Estimated by a model fitted to DFT

wurtzite AlN (P63mc), iron in place of one aluminum atom next to a V_N vacancy by estimated HSE06 → energy lowering upon pairing, Fe_Al(0) + v_N(+3) → Fe_Al–v_N(+3) 0.33 eV
4H-SiC, O on C's site next to interstitial K by estimated HSE06 → binding energy (positive if they attract) (O_C(0) + K_i(+1) → O_C–K_i(+1)) 1.03 eV